Crystal	Space group	Method	Result
Ba4UN4	#12	ML-DFT (r2SCAN)	plasma frequency 1.30 eV
Y5ScPd6	#71	ML-DFT (r2SCAN)	plasma frequency 5.47 eV
ScOs3B4	#63	ML-DFT (r2SCAN)	plasma frequency 3.03 eV
YbCu	#202	ML-DFT (r2SCAN)	plasma frequency 3.28 eV
Li2BaAu3	#63	ML-DFT (r2SCAN)	plasma frequency 3.35 eV
IrRu2Ga3	#123	ML-DFT (r2SCAN)	plasma frequency 6.39 eV
Ca2La10Ga12IrPt4	#166	ML-DFT (r2SCAN)	plasma frequency 2.17 eV
ScMg2Pd5	#25	ML-DFT (r2SCAN)	plasma frequency 4.31 eV
FrYbNiS3	#160	ML-r2SCAN+rVV10	plasma frequency 0.88 eV
Zr4Rh15In	#123	ML-DFT (r2SCAN)	plasma frequency 4.76 eV
Ti6Zn5Sn	#65	ML-DFT (r2SCAN)	plasma frequency 3.17 eV
BaCa12Hf3Mg2Ti3	#47	ML-DFT (r2SCAN)	plasma frequency 1.51 eV
Ca3SiC	#63	ML-DFT (r2SCAN)	plasma frequency 2.80 eV
ScTi2C3	I4/mmm	ML-DFT (r2SCAN)	plasma energy in r2SCAN 5.08 eV
Fe3Co3NiPt18Au6	#146	ML-DFT (r2SCAN)	plasma frequency 3.95 eV
Sc2Cu4Au3Zn	#146	ML-DFT (r2SCAN)	plasma frequency 4.01 eV